{"compound": "TbBi2O4Br", "space_group": "P4/mmm", "method": "ML-r²SCAN", "hole effective mass in the ab plane [m₀]": 0.94}